trigonal PtPd2Be3 (#164), (01-12) slab; ML-DFT-r2SCAN; work function 5.01 eV
crystalline Nb3WC4 on amorphous HfO2 with 4.5 O/nm² between them; ML-DFT-r2SCAN (remark: a learned potential made the glass); unrelaxed interfacial separation energy per unit area 2.86 J m⁻²
monoclinic AsInTeO6 (#7); ML-DFT-HSE06; high-frequency dielectric constant 4.16
monoclinic YSn11Pd (#12), (0 0 1) slab; ML-DFT-r2SCAN; surface energy γ 0.44 J m⁻²